ML-r2SCAN on a learned potential's paths gives Ta_i diffusion in IrNb14Ta (Cmmm, no. 65) (path: the easiest) a migration barrier of 0.45 eV. ML-r2SCAN+rVV10 predicts that amorphous Ta70Ge30 oxide (remark: a learned potential made the glass) has a volumetric mass density of 6.48 g/cm^3. ML-r2SCAN+rVV10 gives the Cs–In antisite pair in Cs2InSb2 (Cmc21, no. 36) (charge: 0) an E_f (close antisite pair) of 1.48 eV. ML-r2SCAN+D3 predicts that melt-quenched amorphous S-As-Ga-Se (35 at.% As, 14 at.% Ga and 11 at.% Se, balance S) (remark: a learned potential made the glass) has a ΔE_form of -0.23 eV/atom. an ML model of a dielectric-dependent hybrid + spin-orbit coupling gives Sr0.5Pb0.5ZrO3/PbZrO3 on CaHfO3(001) (remark: this method failed a lab check) a valence-band offset (Sr0.5Pb0.5ZrO3 minus PbZrO3) of 0.12 eV. ML-r2SCAN meta-GGA predicts that Ca11Cu4In9 (P6/mmm, no. 191) has an estimated band gap of 0.00 eV. ML-r2SCAN meta-GGA gives melt-quenched amorphous Hf33.4Y1.8O55.8N9.1 (remark: a learned potential made the glass) an ε(0) of 21.0. ML-r2SCAN meta-GGA gives ScCo6Ge (R-3m) an estimated band gap of 0.00 eV.